Estimates, from a fitted model

Columns: ML-estimated E_g [eV]; ML-estimated volume per atom [Å³]; ML-estimated enthalpy of formation [eV/atom]; ML-estimated thermal conductivity k [W/m·K]; ML-estimated fusion temperature [K]
Cs3Sb2Br2.49I6.51: 2.08 43.9 -1.1 0.27 864
EuIn2GeSe6: 1.85 27.3 -0.9 0.74 1149
Pna21 RbTiVO5: 2.47 14.77 -2.8 1.8 1373
Li2SrGe0.95Si0.05S4: 3.75 20.8 -1.4 2.2 1360
Ga4GeSe7: 2.48 25.2 -0.69 1.3 1133
Be(YSe2)2: 2.18 24.7 -1.8 2.0 1650
In0.96Ga0.04S: 1.90 23.5 -0.69 2.7 1078
R-3m Te2.94Sb2S0.06: 0.28 31.8 -0.12 1.2 854
BaLaClO2: 5.02 21.8 -3.4 2.1 1963
Cs6K6Li3Al3As8: 1.27 31.8 -0.69 0.68 1008
TaSe2F: 1.12 22.3 -1.5 2.8 1244
SmPbNO: 1.57 17.68 -1.7 2.5 1547
P-3m1 Rb3B2I6Cl3: 3.38 37.4 -1.1 0.46 508
Ca4Ta3TiN3O9: 2.47 12.22 -2.8 2.2 1918
Sn0.8585Si0.1515In0.01Ga0.01Te: 0.44 31.4 -0.28 0.9 841
NaNdSc4O8: 5.34 12.33 -3.7 2.3 2150